Approximate values from a learned model for real and hypothetical materials (not calculations):

[an ML model of a dielectric-dependent hybrid + spin-orbit coupling] AgTaO3–SrSnO3 heterointerface on SrTiO3(001) (remark: this method failed a lab check): conduction band offset (SrSnO3 relative to AgTaO3) = 0.20 eV